According to ML-DFT-r2SCAN, As2 Ge1 Mg1 O8 [C2/m] (remark: without LO-TO splitting) has a highest-frequency Γ mode without LO–TO splitting of 973 cm-1.

At the ML-r2SCAN+U level, Fe1 Ga1 Mg1 S4 [Imma] (remark: without LO-TO splitting) shows a highest-frequency Γ mode without LO–TO splitting of 384 cm-1.

According to ML-DFT-r2SCAN, Ba2 F6 Sb1 Zn1 [R-3m] (remark: without LO-TO splitting) has a highest-frequency Γ mode without LO–TO splitting of 436 cm-1.

At the ML-r2SCAN+rVV10 level, Sc5Sb4Te [I4/m] (remark: without LO-TO splitting) shows a highest-frequency Γ mode without LO–TO splitting of 238 cm-1.

At the ML-r2SCAN+rVV10 level, Mo1 S4 Se4 W3 [P3m1] (remark: without LO-TO splitting) shows a highest-frequency Γ mode without LO–TO splitting of 444 cm-1.

According to ML-DFT-r2SCAN, Ba1 Bi2 O10 Pm4 [P3c1] (remark: without LO-TO splitting) has a highest-frequency Γ mode without LO–TO splitting of 632 cm-1.

According to ML-r2SCAN+U, As4 Ba3 Cu2 Ge2 O16 [Pa-3] (remark: without LO-TO splitting) has a highest-frequency Γ mode without LO–TO splitting of 849 cm-1.

At the ML-DFT-r2SCAN level, NdP3O9 [C2221] (remark: without LO-TO splitting) shows a highest-frequency Γ mode without LO–TO splitting of 1313 cm-1.

At the ML-r2SCAN+rVV10 level, Al1 Cu1 Te2 [Pmn21] (remark: without LO-TO splitting) shows a highest-frequency Γ mode without LO–TO splitting of 366 cm-1.

According to ML-DFT-r2SCAN, Sr4Mg3AgO4F8 [I4/mmm] (remark: without LO-TO splitting) has a highest-frequency Γ mode without LO–TO splitting of 648 cm-1.

According to ML-DFT-r2SCAN, Am1 K2 O6 Te1 [Fm-3m] (remark: without LO-TO splitting) has a highest-frequency Γ mode without LO–TO splitting of 742 cm-1.

According to ML-DFT-r2SCAN, La2 O11 Ti4 [C2/c] (remark: without LO-TO splitting) has a highest-frequency Γ mode without LO–TO splitting of 820 cm-1.

According to ML-DFT-r2SCAN, Ca1 O11 V4 [Cmcm] (remark: without LO-TO splitting) has a highest-frequency Γ mode without LO–TO splitting of 1064 cm-1.

According to ML-DFT-r2SCAN, P2 V3 [R-3c] (remark: without LO-TO splitting) has a highest-frequency Γ mode without LO–TO splitting of 445 cm-1.

According to ML-DFT-r2SCAN, RaCdPdF6 [Aea2] (remark: without LO-TO splitting) has a highest-frequency Γ mode without LO–TO splitting of 509 cm-1.

At the ML-DFT-r2SCAN level, Ge7Mg [Fm-3m] (remark: without LO-TO splitting) shows a highest-frequency Γ mode without LO–TO splitting of 292 cm-1.